A fitted model's guesses for known or invented materials (not first-principles results)

ML-r2SCAN run on intermetallic ZrSc₄Ti₂Sn₄ (space group No. 107), (1 0 3) surface plane finished: specific surface energy = 1.35 J/m²
ML-r²SCAN+rVV10 run on KLiGeF₆ (space group No. 149), (0001) surface plane finished: IP = 7.62 eV
ML-r2SCAN run on melt-quenched amorphous H₆₆P₃₄ (remark: a learned potential made the glass) finished: density (d) = 3.19 g cm⁻³
ML-r2SCAN run on amorphous La78Pb12Al10 oxide (remark: a learned potential made the glass) finished: zero-frequency dielectric constant = 24.8
ML-HSE06 run on cesium zinc hydride (Cs₃ZnH₅) (space group No. 140), substitutional Sr on the Cs site (remark: further charges may be stable) finished: acceptor ionization energy (1-/0) = 3.67 eV
ML-r²SCAN+rVV10 run on amorphous Si61K29P10 oxide (remark: a learned potential made the glass) finished: formation energy per atom = -2.79 eV atom⁻¹
ML-r2SCAN run on CaLaScZrO6 (space group C2/m) finished: estimated bandgap = 4.27 eV
ML-r²SCAN+rVV10 with HSE06 band edges run on Ge₂SeS₃ (space group No. 156), S monovacancy, defect formation energy minimized over growth conditions (remark: further charges may be stable) finished: defect formation energy with E_F halfway between the VBM and CBM = 0.71 eV
ML-r²SCAN with HSE06 band edges run on Bi₂O₂(SO₄) (space group No. 15), substitutional Ni on the Bi site, defect formation energy minimized over growth conditions (remark: further charges may be stable) finished: defect formation energy with E_F halfway between the VBM and CBM = 1.11 eV
ML-r²SCAN+rVV10 run on sodium tin selenide (Na₄SnSe₄) (space group No. 114) (remark: without LO-TO splitting) finished: maximum zone-center phonon frequency (no LO-TO splitting) = 248 cm-1
ML-HSE06 run on indium aluminum nitride (InAl₃N₄) (space group No. 31), N monovacancy (remark: further charges may be stable) finished: (0/1+) level relative to the valence band maximum = 3.57 eV
ML-r2SCAN run on Hf3S (space group Cmcm) finished: bulk modulus B_0 = 137 GPa
ML-r2SCAN run on Tl2HgS2 (space group P-1) finished: enthalpy of formation = -0.33 eV atom⁻¹
ML-DD-RSH-CAM run on ordered inverse spinel Zn₂TiO₄, substitutional Ta on the Ti site (remark: further charges may be stable) finished: (0/1+) level relative to the valence band maximum = 4.60 eV
ML-r²SCAN+rVV10 run on SnAg2P4 (space group Fddd) finished: bulk modulus B_0 = 71 GPa
ML-PBEsol + SOC run on intermetallic VPd₆Cu₅ (space group No. 65) finished: room-temperature resistivity = 18.1 micro-ohm cm
ML-r²SCAN+rVV10 run on melt-quenched amorphous In₃₅Si₁₈Te₄₇ (remark: a learned potential made the glass) finished: density (d) = 5.35 g cm⁻³
ML-HSE06 + SOC run on InₓGa₁₋ₓAs (x = 0.0625)/AlₓIn₁₋ₓSb (x = 0.3125) heterostructure, pseudomorphic on GaAs(110) (remark: this method failed a lab check) finished: CBM of Al₀.₃₁₂₅In₀.₆₈₇₅Sb relative to In₀.₀₆₂₅Ga₀.₉₃₇₅As = -0.14 eV
ML-r²SCAN+rVV10 run on Ar (100) on a CaPdF₆ (011̄2) substrate (remark: this method failed a lab check) finished: W_sep = 0.13 J/m²
ML-r2SCAN run on CsNa₄LiTm₁₀O₁₈ (space group No. 12) finished: bulk modulus B_0 = 86 GPa
ML-HSE06 + SOC run on Zn0.6875Cd0.3125Se/Zn0.5Mg0.5Se0.8125Te0.1875 on InP(001) (remark: this method failed a lab check) finished: VBM of Zn₀.₆₈₇₅Cd₀.₃₁₂₅Se relative to Zn₀.₅Mg₀.₅Se₀.₈₁₂₅Te₀.₁₈₇₅ = 0.09 eV
ML-GW (G₀W₀@r²SCAN) run on CsK7Br4N4O8 (space group Pmc21) finished: estimated bandgap = 5.85 eV
ML-r²SCAN+rVV10 run on melt-quenched amorphous Al₀.₅₆Si₀.₃B₀.₁₄OxNy (N/(N+O) = 0.16) (remark: a learned potential made the glass) finished: elastic modulus (E) = 125 GPa
ML-r2SCAN run on silver nickel telluride (Ag₃Ni₂₀Te₆) (space group No. 225) finished: plasma frequency = 2.59 eV
ML-r2SCAN run on ZrV deposited on amorphous ZrO₂, interfacial oxygen 2 nm⁻² (remark: a learned potential made the glass) finished: unrelaxed work of separation = 4.11 J/m²
ML-r2SCAN run on intermetallic La₄IrCd₆Sn₆ (space group No. 229), (1 1 1) surface plane finished: r²SCAN ΔE_ads(H) = -0.57 eV
ML-HSE06 run on AlGa₃Te₃₂Ir₁₂Pd₄ (space group No. 8) finished: estimated bandgap = 0.00 eV
ML-r2SCAN run on CaHf2Pt3 (space group P4/mmm) finished: shear elastic modulus = 41.0 GPa
ML-r2SCAN run on intermetallic Pt₂In₃ (space group No. 156), neutral Pt monovacancy, in the platinum-rich limit finished: formation enthalpy = 0.98 eV
ML-r²SCAN on a learned potential's paths run on Cu2ZnGeS4 (space group I-4), Cu migration by the interstitial mechanism, charge: 1, path: the easiest finished: diffusion barrier = 0.13 eV
ML-r2SCAN run on titanium zinc iridium fluoride (Ti₈Zn₇Ir₄F) (space group No. 5) finished: estimated bandgap = 0.00 eV
ML-r2SCAN run on zinc scandium oxide (ZnScO₂) (space group No. 156), (112̄2) surface plane finished: work function Φ = 3.38 eV